# Properties predicted by machine learning for real and hypothetical materials

ML-r2SCAN+rVV10 run on RbAgTe(11-20) surface (R-3, No. 148) finished: ionization potential (IP) = 3.97 eV
ML-DFT-HSE06 run on Sr3Nd3Ge2TaO14 (P321, No. 150) finished: low-frequency dielectric constant = 19.0
ML-r2SCAN+rVV10 with HSE06 band edges run on orthorhombic FeAl6 (001)/cubic Ge (100) contact, lattice match 3 (remark: this method failed a lab check) finished: electron Schottky barrier = 0.65 eV
ML-r2SCAN+rVV10 run on AgTa2Au4 (C2/m, No. 12) finished: bulk modulus = 182 GPa